Estimated by a model fitted to DFT

Compound, Functional, Remark, Result
body-centered cubic Ta(110)/cubic ScPtSb(110) stack, ML-predicted r²SCAN+rVV10, this method failed a lab check: work of separation, separation work 3.5 J m⁻²
Pm-3m Ca3SnO(110) on Ia-3 Sc2O3(110), ML-predicted r²SCAN+rVV10, -, separation work 1.3 J m⁻²
rhombohedral Zr3O(10-11)/hexagonal Nb3Te4(10-10) stack, ML-predicted r²SCAN+rVV10, -, separation work 1.8 J m⁻²
full-Heusler Co2FeAl(111)/orthorhombic Pd3Te2(110) stack, ML-predicted r²SCAN+rVV10, -, separation work 3 J m⁻²
P-3m1 HfTe2(0001) on C2/m Nb2Se(001), ML-predicted r²SCAN+rVV10, -, separation work 0.6 J m⁻²
Ga(010)/ZnGa2O4(001), ML-predicted r²SCAN+rVV10, this method failed a lab check: a work of adhesion's change between two substrates, ideal work of separation (W_sep) 1.3 J m⁻²
MgCu2-type ScNi2(100)/cubic Mo3Ge(100) stack, ML-predicted r²SCAN+rVV10, -, separation work 4.8 J m⁻²
I4/m Zr5Te4(110) on F-43m ZnS(100), ML-predicted r²SCAN+rVV10, this method failed a lab check: work of separation, separation work 0.8 J m⁻²
body-centered cubic Mo(100)/orthorhombic Rb2PtS2(011) stack, ML-predicted r²SCAN+rVV10, this method failed a lab check: work of separation, separation work 1.2 J m⁻²
orthorhombic PtGe(001)/cubic LaRh2(100) stack, ML-predicted r²SCAN+rVV10, -, separation work 3 J m⁻²
FeB-type TiB(101)/orthorhombic ScAlN2(100) [wurtzite (11-20)] stack, ML-predicted r²SCAN+rVV10, this method failed a lab check: work of separation, separation work 3 J m⁻²
CrSi2-type TaGe2(10-11)/tetragonal FePt(001) stack, ML-predicted r²SCAN+rVV10, -, separation work 4.1 J m⁻²